# Output of a DFT surrogate for materials that may not exist (not calculations)

Calculations on cubic AlYRuTi (space group F-43m) with ML-r2SCAN yield a vt of 2.7 km s⁻¹.
With ML-r2SCAN+SOC, we obtain for orthorhombic BiNaSeS (space group I222) a r2SCAN+SOC band gap of 0.7 eV.
With ML-r2SCAN, we obtain for orthorhombic IrLaSi2 (space group Cmcm) a minimum unscreened plasma energy over polarizations of 2.5 eV.
With ML-r2SCAN with HSE06 band edges, we obtain for Te_Se in cubic ordered ZnSe0.75Te0.25 (space group P-43m) (at the defect's most favorable μ limit) (remark: further charges may be stable) a defect formation energy ΔHD,q (q = 0, EF = EV) of 0.0 eV.
Calculations on hexagonal La3Co2O8 (space group P63mc) with ML-r2SCAN+U yield a maximum atomic magnetic moment μ_max of 2.4 μB.
Calculations on PtCrNbO6 (space group P42nm) with ML-r2SCAN+U shifted to the HSE06 gap yield an ordinary-ray index of refraction at a wavelength of 589 nm of 2.6.
Calculations on orthorhombic Ta2V5N (space group Pbam) with ML-r2SCAN yield a R at λ = 633 nm of 57 %.
Calculations on cubic TbCd2SbO6 (space group Fm-3m) with ML-r2SCAN yield an electron effective mass mn* (density of states) of 0.3 m_e.
Calculations on ZrFe7Se9S7 (space group P-1) with ML-r2SCAN+rVV10 yield a F_vib including zero-point energy at 1000 K of -318 meV atom⁻¹.
Calculations on triclinic PtSn2Mn3Cs6S12 (space group P1) with ML-r2SCAN+rVV10 yield a cohesive energy with SOC of 3.7 eV/atom.
With ML-r2SCAN+U, we obtain for tetragonal MnRb3F7 (space group P4/mbm) a Debye temperature ΘD based on the mean phonon frequency ⟨ω⟩ of 447 K.
With ML-r2SCAN, we obtain for Os4Si5 (space group Cmce) a stiffness coefficient c11 of 413 GPa.
Calculations on orthorhombic Ru4Sn8Y3Sr (space group Immm) with ML-r2SCAN yield a total solar absorptance of an opaque surface of 50 %.
Calculations on tetragonal Ga2Ni5Ge (space group I4/mmm) with ML-r2SCAN yield a √⟨v_F²⟩ of 3.9 ×10⁵ m/s.
With ML-r2SCAN, we obtain for tetragonal CuCaSr2 (space group P4/mmm) a resistivity–mean free path product along the best axis of 16 ×10⁻¹⁶ Ω m².
Calculations on cubic Mg2Er (space group Fd-3m) with ML-r2SCAN yield an interband ε2 at 0.75 eV of 59.
With ML-r2SCAN, we obtain for orthorhombic AlCu14Si (space group Amm2) a spin polarization ratio at the Fermi level of -4 %.
With ML-r2SCAN, we obtain for monoclinic PtCaTi2O6 (space group P21/c) (T/K = 300) a heat-capacity-weighted relative anharmonic linewidth (% of phonon frequency) of 2.8.
Calculations on tetragonal GaMn5Mo2H2 (space group P4/mbm) with ML-r2SCAN yield an ε″(633 nm) of 24.
Calculations on rhombohedral ZnBa7HN8F7 (space group R-3) with ML-r2SCAN shifted to the HSE06 gap yield a direct optical absorption coefficient α at λ = 589 nm of 0 per μm.
Calculations on monoclinic NpSr2Rb2O6 (space group C2/m) with ML-r2SCAN shifted to the HSE06 gap yield a birefringence Δn at 589 nm of 0.09.
With ML-r2SCAN, we obtain for orthorhombic DyBSn (001) (space group Pnma) an isotropic surface stress f (tensile positive) of 1.2 N/m.
Calculations on monoclinic ThLiNaBr6 (space group P21) with ML-r2SCAN+rVV10 shifted to the HSE06 gap yield an Abbe value of 30.
With ML-r2SCAN+rVV10, we obtain for monoclinic Al3Ga3SiSn3S15 (space group P21/m) an energy separation ΔE to the next valence band of 0.01 eV.